Properties predicted by machine learning for real and hypothetical materials (not first-principles results):

When Al₅Sb₃Te₃ (Cm) is calculated with ML-DFT (r2SCAN), the electron effective mass along c is 0.44 m_0.
When Cd₄CaO₅ (I-4) is calculated with ML-DFT (r2SCAN), the electron effective mass along c is 0.185 m_0.
We ran ML-DFT (r2SCAN) on InCa₂TlO₅ (Ima2) and found that its electron effective mass along c is 0.34 m_0.
When C₁₆H₁₇F₃N₂O₂ (P3) is calculated with ML-r2SCAN+rVV10, the electron effective mass along c is 6.5 m_0.
We ran ML-r2SCAN+rVV10 on Co₁₄H₁₄MnS₄O₄ (Iba2) and found that its electron effective mass along c is 5.3 m_0.
We ran ML-DFT (r2SCAN) on Na4SrO3 (Cc) and found that its electron effective mass along c is 0.41 m_0.
We ran ML-DFT (r2SCAN) on VAl₂Ca₂PS₆O₄ (P1) and found that its electron effective mass along c is 7.5 m_0.
When ordered IrAu₃Se₁.₅S₁.₅ (R3c) is calculated with ML-DFT (r2SCAN), the electron effective mass along c is 0.39 m_0.
We ran ML-r2SCAN+rVV10 on LiBCH₅ (Pbca) and found that its electron effective mass along c is 1.32 m_0.
We ran ML-r2SCAN+rVV10 on GaH₂₆C₂₄Br₂N₃ (I-42m) and found that its electron effective mass along c is 4.5 m_0.
When ScYBa₂Se₅ (Cmc2₁) is calculated with ML-r2SCAN+rVV10, the electron effective mass along c is 0.73 m_0.
When Ag2CdSiS4 (R3) is calculated with ML-DFT (r2SCAN), the electron effective mass along c is 0.245 m_0.
When Cs6U2Br6O5 (P1) is calculated with ML-r2SCAN+rVV10, the electron effective mass along c is 14.4 m_0.
We ran ML-r2SCAN+rVV10 on NO₂F (Fdd2) and found that its electron effective mass along c is 7.2 m_0.
We ran ML-r2SCAN+U on Cr₁₄Al₂Y₃La₃O₃₃ (Pnma) and found that its electron effective mass along c is 4.0 m_0.
We ran ML-DFT (r2SCAN) on LaHS (P-6m2) and found that its electron effective mass along c is 0.55 m_0.
We ran ML-DFT (r2SCAN) on Sr2NbN3 (Cmcm) and found that its electron effective mass along c is 0.39 m_0.
When YTlS₄ (P4/nbm) is calculated with ML-r2SCAN+rVV10, the electron effective mass along c is 1.12 m_0.
When VAl₂PaMg₄O₁₀ (P-1) is calculated with ML-r2SCAN+U, the electron effective mass along c is 3.0 m_0.
We ran ML-r2SCAN+rVV10 on Ra₂H₇C₄Br₂N₂ (R-3m) and found that its electron effective mass along c is 0.72 m_0.
We ran ML-r2SCAN+U on BaMg₃C₄O₁₂ (R32) and found that its electron effective mass along c is 3.0 m_0.
We ran ML-r2SCAN+rVV10 on SrScCuSe3 (Cmcm) and found that its electron effective mass along c is 1.67 m_0.
When Sr₃BSbNCl₂ (Pnma) is calculated with ML-DFT (r2SCAN), the electron effective mass along c is 0.89 m_0.
When InCs₃O₈ (I-4m2) is calculated with ML-DFT (r2SCAN), the electron effective mass along c is 5.2 m_0.
When Ca₂SbF (R-3m) is calculated with ML-r2SCAN+rVV10, the electron effective mass along c is 0.45 m_0.
We ran ML-DFT (r2SCAN) on Ga₄BaO₇ (C2/m) and found that its electron effective mass along c is 0.35 m_0.
When Pr₃LuO₄Cl₄ (Amm2) is calculated with ML-r2SCAN+rVV10, the electron effective mass along c is 1.27 m_0.
When Mg₁₂Ca₃GeTe₄Se₁₂ (P-3m1) is calculated with ML-DFT (r2SCAN), the electron effective mass along c is 1.14 m_0.
When Pb₂BaS₄ (Pnma) is calculated with ML-r2SCAN+rVV10, the electron effective mass along c is 1.00 m_0.
We ran ML-DFT (r2SCAN) on Pa2O4S (R-3m) and found that its electron effective mass along c is 5.4 m_0.
We ran ML-r2SCAN+U on ReNiLa₂O₆ (R-3) and found that its electron effective mass along c is 3.0 m_0.
When V₆H₈F₅NS (P-1) is calculated with ML-r2SCAN+rVV10, the electron effective mass along c is 6.0 m_0.